Estimates for ideal, clean interfaces

We ran ML-estimated r2SCAN+rVV10 on P63/mmc Hf3Al3C5(0001) on P63mc ZnO(0001)B (remark: this method failed a lab check: work of separation) and found that its work per unit area to separate the interface into two free surfaces is 4.5 J m-2.

When SrHg(110) on a Pd2B(010) substrate is calculated with ML-estimated r2SCAN+rVV10, the work per unit area to separate the interface into two free surfaces is 2.3 J m-2.

When PtIn2(111) on a Nb2B3(010) substrate is calculated with ML-estimated r2SCAN+rVV10, the work per unit area to separate the interface into two free surfaces is 2.7 J m-2.

When Ba2TiSi2O8(100) on a Ca3VN3(010) substrate is calculated with ML-estimated r2SCAN+rVV10, the work per unit area to separate the interface into two free surfaces is 1.3 J m-2.

We ran ML-estimated r2SCAN+rVV10 on La10Si8O3(10-10) on a Pt(111) substrate and found that its work per unit area to separate the interface into two free surfaces is 4 J m-2.

We ran ML-estimated r2SCAN+rVV10 on LaSn3(100) on a Ta2GaC(0001) substrate and found that its work per unit area to separate the interface into two free surfaces is 3.3 J m-2.

When ε-GaSe(0001) on a MoO3(100) substrate is calculated with ML-estimated r2SCAN+rVV10, the work per unit area to separate the interface into two free surfaces is 0.2 J m-2.

We ran ML-estimated r2SCAN+rVV10 on RuIn3(001) on an YN(100) substrate and found that its work per unit area to separate the interface into two free surfaces is 1.1 J m-2.